Surrogate-model predictions

According to surrogate r2SCAN+rVV10, orthorhombic iron diphosphide (010) with a CrSi2-type niobium digermanide (10-10) overlayer (remark: this method failed a lab check: work of separation) has a work of interfacial separation of 2.67 J m-2. According to surrogate r2SCAN+rVV10, a scandium(0001) coating on rock salt-type zirconium nitride (110) (remark: this method has passed no lab check, and failed one on pairs that react) has a work of separation (WoS) of 3.71 J m-2. According to surrogate r2SCAN+rVV10, Pm-3m ScRh3(111) on P63/mmc Re(0001) has a work of interfacial separation of 5.52 J m-2. According to surrogate r2SCAN+rVV10, Fm-3m SrF2(111) on I41/a CaWO4(001) has a work of interfacial separation of 0.83 J m-2. At the surrogate r2SCAN+rVV10 level, rhombohedral thallium bismuth telluride (0001) with a hexagonal BaAgP(0001) overlayer shows a work of interfacial separation of 1.18 J m-2. According to surrogate r2SCAN+rVV10, R-3m CaCN2(01-12) on R-3m CuRhO2(10-14) has a work of interfacial separation of 0.67 J m-2. At the surrogate r2SCAN+rVV10 level, P63/mmc Mg(10-10) on Im-3m Ta(100) shows a work of interfacial separation of 2.48 J m-2. According to surrogate r2SCAN+rVV10, body-centered cubic molybdenum(100) with a tetragonal Hf3Ge2(100) overlayer has a work of interfacial separation of 4.55 J m-2. At the surrogate r2SCAN+rVV10 level, a cerium(001) coating on alumina(11−20) (corundum type) (remark: this method failed a lab check: a work of adhesion's change between two substrates) shows a work of separation (WoS) of 1.84 J m-2. At the surrogate r2SCAN+rVV10 level, trigonal BaMg2P2(10-11) with a hexagonal SrCuAs(10-10) overlayer shows a work of interfacial separation of 0.91 J m-2. According to surrogate r2SCAN+rVV10, trigonal hafnium ditelluride (0001) with a hexagonal ZrNi3(0001) overlayer has a work of interfacial separation of 1.34 J m-2. At the surrogate r2SCAN+rVV10 level, R-3m BaGeF6(11-20) on P-3m1 Ge2Sb2Te5(0001) shows a work of interfacial separation of 0.19 J m-2. According to surrogate r2SCAN+rVV10, hexagonal niobium diboride (10-11) with a Mn5Si3-type Y5Si3(10-10) overlayer has a work of interfacial separation of 3.21 J m-2. At the surrogate r2SCAN+rVV10 level, tetragonal InGaAs2(001) [zincblende (100)] with a tantalum nitride (11-20) (P-62m) overlayer (remark: this method failed a lab check: work of separation) shows a work of interfacial separation of 0.86 J m-2. According to surrogate r2SCAN+rVV10, monoclinic Pd5B2(100) with a rhombohedral perovskite LaCuO3(11-20) overlayer has a work of interfacial separation of 2.45 J m-2. At the surrogate r2SCAN+rVV10 level, trigonal zirconium ditelluride (0001) with a cubic Laves phase YRh2(111) overlayer shows a work of interfacial separation of 1.75 J m-2.